Estimates for ideal, clean interfaces

| formula | method | remark | result |
|---|---|---|---|
| Rh(111) deposited on Sr-terminated SrZrO3(010) | estimated r2SCAN+rVV10 | this method failed a lab check: a work of adhesion's change between two substrates | ideal work of separation (W_sep) 1.22 J/m^2 |
| L12 NbIr3(110) grown on monoclinic YTaO4(001) | estimated r2SCAN+rVV10 | this method failed a lab check: work of separation | separation work 1.85 J/m^2 |
| tetragonal ZrAl3(001) grown on cubic KBr(100) | estimated r2SCAN+rVV10 | this method failed a lab check: work of separation | separation work 0.27 J/m^2 |
| Fm-3m Pd(111) on R-3m Ba3P2O8(0001) | estimated r2SCAN+rVV10 | this method failed a lab check: work of separation | separation work 0.56 J/m^2 |
| P6/mmm NbAu2(10-11) on Pmc21 ScAlN2(110) [wurtzite (10-10)] | estimated r2SCAN+rVV10 | this method failed a lab check: work of separation | separation work 2.66 J/m^2 |
| hexagonal Co(0001) grown on trigonal B2O3(01-11) | estimated r2SCAN+rVV10 | this method failed a lab check: work of separation | separation work 0.44 J/m^2 |
| P4/nmm TaMoN(001) on I4/mcm Zr2Si(211) | estimated r2SCAN+rVV10 | - | separation work 2.46 J/m^2 |
| P63/mmc Ru(0001) on Pm-3m TbMg(110) | estimated r2SCAN+rVV10 | - | separation work 3.61 J/m^2 |
| bcc Ta(100) grown on perovskite Ti3AlC(110) | estimated r2SCAN+rVV10 | - | separation work 4.47 J/m^2 |
| monoclinic Co2Al9(001) grown on fcc Rh(110) | estimated r2SCAN+rVV10 | - | separation work 5.62 J/m^2 |
| β-W(111) grown on tetragonal FeNi(100) | estimated r2SCAN+rVV10 | - | separation work 5.72 J/m^2 |
| tetragonal Cu2CdGeSe4(001) grown on perovskite PrScO3(101) | estimated r2SCAN+rVV10 | - | separation work 1.07 J/m^2 |
| cubic Si(100) grown on tetragonal FeGa3(001) | estimated r2SCAN+rVV10 | - | separation work 2.21 J/m^2 |
| Pm-3m NbRh3(111) on Fm-3m Cu(111) | estimated r2SCAN+rVV10 | - | separation work 3.95 J/m^2 |
| hexagonal WC(11-20) grown on orthorhombic Si2N2O(010) | estimated r2SCAN+rVV10 | this method failed a lab check: work of separation | separation work 3.82 J/m^2 |
| Heusler Co2MnGe(111) grown on cubic Ni3Ge(100) | estimated r2SCAN+rVV10 | - | separation work 4.85 J/m^2 |
| P-6m2 NbN(10-11) on P63/mmc Ta2AlC(0001) | estimated r2SCAN+rVV10 | - | separation work 4.62 J/m^2 |
| fcc Au(100) grown on cubic TmAu(100) | estimated r2SCAN+rVV10 | - | separation work 3.41 J/m^2 |
| tetragonal YB4(110) grown on hexagonal Hf(10-10) | estimated r2SCAN+rVV10 | - | separation work 4.28 J/m^2 |
| cubic Mo3Si(100) grown on C15 YNi2(100) | estimated r2SCAN+rVV10 | - | separation work 4.35 J/m^2 |
| trigonal Ni2In3(10-10) grown on L12 NbRh3(100) | estimated r2SCAN+rVV10 | - | separation work 3.78 J/m^2 |
| tetragonal Ta2B(101) grown on cubic RuGe(110) | estimated r2SCAN+rVV10 | this method failed a lab check: work of separation | separation work 4.61 J/m^2 |
| cubic Ir(100) grown on hexagonal Ti2GaC(0001) | estimated r2SCAN+rVV10 | - | separation work 6.97 J/m^2 |
| P63/mmc Ho(10-10) on Pm-3m PrCd(100) | estimated r2SCAN+rVV10 | - | separation work 2.32 J/m^2 |